# Predictions of a model fitted to DFT (not first-principles results)

[ML-DFT-HSE06] ZnIn2O4 in Imma, C on O's site (remark: further charges may be stable): (+1/0) CTL above the VBM = 1.79 eV
[ML-r2SCAN with HSE06 band edges] MnZn₃Se₄ in P4̄3m, cubic, V_Mn (remark: further charges may be stable): (+1/0) CTL above the VBM = 0.16 eV
[ML-r2SCAN with HSE06 band edges] CsGeP in P4/nmm, tetragonal, V_P (remark: further charges may be stable): (+1/0) CTL above the VBM = 0.80 eV
[ML-r2SCAN with HSE06 band edges] ScGeNbO₆ in Pnc2, orthorhombic, V_Ge (remark: further charges may be stable): (+1/0) CTL above the VBM = 1.33 eV
[ML-r2SCAN with HSE06 band edges] Si₂GeN₄ in Aea2, orthorhombic, V_Si (remark: further charges may be stable): (+1/0) CTL above the VBM = 1.68 eV
[ML-r2SCAN+rVV10 with HSE06 band edges] IrBa₂O₄ in P2₁/m, monoclinic, Si_Ir (remark: further charges may be stable): (+1/0) CTL above the VBM = 0.75 eV
[ML-DD-RSH-CAM] AgYSe₂ in P2₁2₁2₁, orthorhombic, Zr_Y (remark: further charges may be stable): (+1/0) CTL above the VBM = 1.49 eV
[ML-r2SCAN with HSE06 band edges] USr₂N₃ in C2/c, monoclinic, Srᵢ (remark: further charges may be stable): (+1/0) CTL above the VBM = 1.96 eV